{"compound": "Au3GeBi2", "space_group": "Imm2", "method": "ML-r²SCAN", "shear modulus [GPa]": 15.5}
{"compound": "MgTe2", "space_group": "Pa-3", "system": "magnesium-site vacancy", "method": "ML-r2SCAN+rVV10 with HSE06 band edges", "remark": "further charges may be stable", "transition level above valence band (0/-1) [eV]": 0.33}
{"compound": "Rh6CuZr (0001) surface", "space_group": "P63/mmc", "method": "ML-RPBE", "adsorption energy of N by RPBE [eV]": -0.36}
{"compound": "In8AgLa2", "space_group": "P4/mmm", "system": "neutral lanthanum-site vacancy, La-rich limit", "method": "ML-r²SCAN", "formation energy [eV]": 2.92}
{"compound": "WTa11C8N4", "space_group": "R3m", "method": "ML-r²SCAN", "shear modulus [GPa]": 224}
{"compound": "Cu (111)/LiNbO3 (11−20) interface", "method": "ML-r2SCAN+rVV10", "remark": "this method failed a lab check", "work of separation [J/m²]": 0.87}
{"compound": "Pd3AuNi4Y2", "space_group": "P-4m2", "method": "ML-r²SCAN", "bulk modulus [GPa]": 142}
{"compound": "Pd (111)/TeO2 (100) interface", "method": "ML-r2SCAN+rVV10 with HSE06 band edges", "electron barrier [eV]": 2.15}
{"compound": "Al5Sc4Ca", "space_group": "P4/mmm", "method": "ML-r²SCAN", "plasma frequency [eV]": 3.29}
{"compound": "CoLa2", "space_group": "Pnma", "method": "ML-r²SCAN", "plasma frequency [eV]": 2.79}
{"compound": "VAl3CuN5 (103) surface", "space_group": "P-421m", "method": "ML-r²SCAN", "surface energy [J/m2]": 2.13}
{"compound": "C5H5ScN5O3", "space_group": "P-1", "system": "(010) surface, from the bulk band edges", "method": "ML-HSE", "ionization energy [eV]": 7.50}
{"compound": "Sb8Sc23TiO48", "space_group": "P2", "method": "ML-HSE", "estimated band gap [eV]": 1.92}
{"compound": "Ca2CdMg2S5", "space_group": "P1", "method": "ML-r²SCAN", "electronic permittivity by r2SCAN": 4.43}
{"compound": "InxGa1−xAs (x = 0.4375)/Al0.3125Ga0.6875As0.0625P0.9375, strained to GaP (001)", "method": "ML-HSE06 + SOC", "remark": "this method failed a lab check", "hole barrier from the first layer into the second [eV]": 1.00}
{"compound": "AgCr3Y", "space_group": "Cmmm", "method": "ML-r²SCAN", "formation energy [eV/atom]": 0.10}
{"compound": "GaBa4Br3", "space_group": "P2/c", "method": "ML-PBEsol + SOC", "phonon-limited resistivity at 300 K [μΩ cm]": 123}
{"compound": "In5Cu2Y", "space_group": "Immm", "method": "ML-r²SCAN", "phonon-limited resistivity at 300 K [μΩ cm]": 19.6}
{"compound": "NiGeF4 (001) surface", "space_group": "P-1", "method": "ML-r2SCAN+U", "ionization energy [eV]": 6.88}
{"compound": "Pd3Zr gate electrode on a-ZrO2, interfacial oxygen 4.5 nm⁻²", "method": "ML-r²SCAN", "remark": "a learned potential made the glass", "unrelaxed work of separation [J/m²]": 3.94}
{"compound": "amorphous Al28Si12.6O44N15.5", "method": "an ML model of a learned potential", "density [g/cm³]": 2.86}
{"compound": "β-AlGaO3/β-(AlxGa1−x)2O3 (x = 0.375), strained to β-Al0.5In0.25Ga1.25O3 (001)", "method": "an ML model of a dielectric-dependent hybrid + SOC", "remark": "this method failed a lab check", "electron barrier from the first layer into the second [eV]": -0.27}
{"compound": "Zn2Si3O8", "space_group": "C2/c", "method": "ML-r2SCAN+rVV10", "estimated band gap [eV]": 4.53}
{"compound": "solid solution of tin in aluminum at a temperature of 900 K", "method": "ML-r²SCAN", "free energy of segregation to grain boundaries [eV]": -0.64}